{"compound": "amorphous Ge21Ga20Si23Se36", "method": "ML-r2SCAN+D3", "remark": "a learned potential made the glass", "formation energy [eV atom⁻¹]": -0.24}
{"compound": "a-Al₀.₈₉Y₀.₁₁O₁.₅", "method": "ML-r2SCAN meta-GGA", "remark": "a learned potential made the glass", "formation energy [eV atom⁻¹]": -3.19}
{"compound": "a-Si₀.₆₂Ta₀.₂₉Al₀.₀₉O₂.₁", "method": "ML-r2SCAN meta-GGA", "remark": "a learned potential made the glass", "formation energy [eV atom⁻¹]": -2.93}
{"compound": "a-Si₀.₇Ti₀.₃O₂", "method": "ML-r2SCAN meta-GGA", "remark": "a learned potential made the glass", "formation energy [eV atom⁻¹]": -2.94}
{"compound": "amorphous La69Se16Ti15 oxide", "method": "ML-r2SCAN meta-GGA", "remark": "a learned potential made the glass", "formation energy [eV atom⁻¹]": -3.16}
{"compound": "a-SiScAlOxNy (Si:Sc:Al = 60:36:4, O:N = 63:37)", "method": "ML-r2SCAN meta-GGA", "remark": "a learned potential made the glass", "formation energy [eV atom⁻¹]": -2.44}
{"compound": "a-La₀.₅₇Si₀.₃₂Al₀.₁₁O₁.₆₆", "method": "ML-r2SCAN meta-GGA", "remark": "a learned potential made the glass", "formation energy [eV atom⁻¹]": -3.45}
{"compound": "amorphous Y43Se38La19 oxide", "method": "ML-r2SCAN meta-GGA", "remark": "a learned potential made the glass", "formation energy [eV atom⁻¹]": -2.81}
{"compound": "a-SiLaTaOxNy (Si:La:Ta = 75:18:7, O:N = 65:35)", "method": "ML-r2SCAN meta-GGA", "remark": "a learned potential made the glass", "formation energy [eV atom⁻¹]": -2.34}
{"compound": "a-Sb₀.₆₆P₀.₂₄Se₀.₁", "method": "ML-r2SCAN+D3", "remark": "a learned potential made the glass", "formation energy [eV atom⁻¹]": 0.01}
{"compound": "a-Al₀.₈Si₀.₂O₁.₆", "method": "ML-r2SCAN meta-GGA", "remark": "a learned potential made the glass", "formation energy [eV atom⁻¹]": -3.07}
{"compound": "amorphous As63Ta37 oxynitride with 14% N", "method": "ML-r2SCAN meta-GGA", "remark": "a learned potential made the glass", "formation energy [eV atom⁻¹]": -2.08}
{"compound": "amorphous Sb12Ge10Te78", "method": "ML-r2SCAN+D3", "remark": "a learned potential made the glass", "formation energy [eV atom⁻¹]": 0.06}
{"compound": "a-Y₀.₃₄Mg₀.₂₇Sr₀.₂₅Si₀.₁₄O₁.₃₁", "method": "ML-r2SCAN meta-GGA", "remark": "a learned potential made the glass", "formation energy [eV atom⁻¹]": -3.26}
{"compound": "amorphous Si42Sc23Al22Sr13 oxide", "method": "ML-r2SCAN meta-GGA", "remark": "a learned potential made the glass", "formation energy [eV atom⁻¹]": -3.21}
{"compound": "a-Si₀.₁₃Sb₀.₁₁Te₀.₆₂S₀.₁₄", "method": "ML-r2SCAN+D3", "remark": "a learned potential made the glass", "formation energy [eV atom⁻¹]": -0.07}
{"compound": "amorphous La43Si42Mg15 oxide", "method": "ML-r2SCAN meta-GGA", "remark": "a learned potential made the glass", "formation energy [eV atom⁻¹]": -3.33}
{"compound": "a-As₀.₂₁Sb₀.₂₃Te₀.₁₁Se₀.₄₅", "method": "ML-r2SCAN+D3", "remark": "a learned potential made the glass", "formation energy [eV atom⁻¹]": -0.06}
{"compound": "amorphous Ge57Te43", "method": "ML-r2SCAN+D3", "remark": "a learned potential made the glass", "formation energy [eV atom⁻¹]": 0.07}
{"compound": "amorphous Ta42Al41Si13Mg4 oxide", "method": "ML-r2SCAN meta-GGA", "remark": "a learned potential made the glass", "formation energy [eV atom⁻¹]": -3.01}
{"compound": "a-La₀.₅₇Al₀.₃Si₀.₁₃O₁.₅₆₅", "method": "ML-r2SCAN meta-GGA", "remark": "a learned potential made the glass", "formation energy [eV atom⁻¹]": -3.44}
{"compound": "a-Ge₀.₁₄As₀.₂₃Te₀.₁₉S₀.₄₄", "method": "ML-r2SCAN+D3", "remark": "a learned potential made the glass", "formation energy [eV atom⁻¹]": -0.09}
{"compound": "a-La₀.₅₂Si₀.₄₄Ti₀.₀₄O₁.₇₄", "method": "ML-r2SCAN meta-GGA", "remark": "a learned potential made the glass", "formation energy [eV atom⁻¹]": -3.41}
{"compound": "a-Si₀.₇Al₀.₃O₁.₈₅", "method": "ML-r2SCAN meta-GGA", "remark": "a learned potential made the glass", "formation energy [eV atom⁻¹]": -2.95}
{"compound": "a-SiMgTiOxNy (Si:Mg:Ti = 74:16:10, O:N = 69:31)", "method": "ML-r2SCAN meta-GGA", "remark": "a learned potential made the glass", "formation energy [eV atom⁻¹]": -2.29}
{"compound": "a-La₀.₃₈Al₀.₂₆Si₀.₂₄Ta₀.₁₂O₁.₇₄", "method": "ML-r2SCAN meta-GGA", "remark": "a learned potential made the glass", "formation energy [eV atom⁻¹]": -3.34}
{"compound": "a-Si₀.₂₂As₀.₄₈Se₀.₁₂S₀.₁₈", "method": "ML-r2SCAN+D3", "remark": "a learned potential made the glass", "formation energy [eV atom⁻¹]": -0.14}
{"compound": "a-Sn₀.₁Sb₀.₀₇Te₀.₇₅S₀.₀₈", "method": "ML-r2SCAN+D3", "remark": "a learned potential made the glass", "formation energy [eV atom⁻¹]": 0.00}
{"compound": "a-Ge₀.₁₂Sb₀.₁Te₀.₁₆Se₀.₆₂", "method": "ML-r2SCAN+D3", "remark": "a learned potential made the glass", "formation energy [eV atom⁻¹]": -0.08}
{"compound": "amorphous Si90Sr10 oxynitride with 34% N", "method": "ML-r2SCAN meta-GGA", "remark": "a learned potential made the glass", "formation energy [eV atom⁻¹]": -2.23}
{"compound": "a-Si₀.₄₂Al₀.₃₆La₀.₂₂O₁.₇₁", "method": "ML-r2SCAN meta-GGA", "remark": "a learned potential made the glass", "formation energy [eV atom⁻¹]": -3.19}
{"compound": "a-Ge₀.₃₄Si₀.₀₆Te₀.₆", "method": "ML-r2SCAN+D3", "remark": "a learned potential made the glass", "formation energy [eV atom⁻¹]": 0.06}